# A fitted model's guesses for known or invented materials

ML-HSE06 + spin-orbit coupling run on interface of MgxZn1−xO (x = 0.3125) with InxAl1−xN (x = 0.375) grown on GaN(0001) (remark: this method failed a lab check) finished: valence band offset E_v(first layer) − E_v(second layer) = -0.21 eV